ML estimates for possibly hypothetical materials:

We ran ML-r2SCAN on Sc42SbPdPt35(001) surface in #71 and found that its E_vac − E_F is 3.6 eV.